Surrogate-model predictions

With ML-estimated HSE06 hybrid DFT, we obtain for the manganese–strontium complex (Mn$_{Hf}$–Sr$_{Hf}$) in baddeleyite-type HfO$_{2}$ a pairing energy for Fermi level at the host's own trapped hole's level (energy released on pairing) of -0.1 eV.